amorphous N28B26Si46 at 2.098 g/cm³ / ML-r²SCAN+rVV10 (remark: a learned potential made the glass) / formation energy -0.3 eV/atom
amorphous silicon calcium boron oxide (Ca/(Si+Ca+B) = 0.25, B/(Si+Ca+B) = 0.17) / ML-r²SCAN+rVV10 (remark: a learned potential made the glass) / formation energy -3.0 eV/atom
a-N-Zr-Ir (41 at.% Zr and 16 at.% Ir, balance N) / ML-r2SCAN (remark: a learned potential made the glass) / formation energy -1.3 eV/atom
amorphous titanium niobium tantalum oxide (Nb/(Ti+Nb+Ta) = 0.24, Ta/(Ti+Nb+Ta) = 0.22) / ML-r²SCAN+rVV10 (remark: a learned potential made the glass) / formation energy -3.1 eV/atom
a-SiC (atomic ratio Si:C = 86:14, 2.241 g/cm3) / ML-r²SCAN+rVV10 (remark: a learned potential made the glass) / formation energy 0.3 eV/atom
amorphous yttrium silicon boron aluminum oxide (B/(Y+Si+B+Al) = 0.29, Si/(Y+Si+B+Al) = 0.28, Al/(Y+Si+B+Al) = 0.08) / ML-r²SCAN+rVV10 (remark: a learned potential made the glass) / formation energy -3.2 eV/atom
amorphous hafnium lanthanum silicon oxide (La/(Hf+La+Si) = 0.38, Si/(Hf+La+Si) = 0.08) / ML-r²SCAN+rVV10 (remark: a learned potential made the glass) / formation energy -3.7 eV/atom
a-H-B-Mn-O (33 at.% B, 19 at.% Mn and 6 at.% O, balance H, 2.384 g/cm3) / ML-r²SCAN+rVV10 (remark: a learned potential made the glass) / formation energy 0.0 eV/atom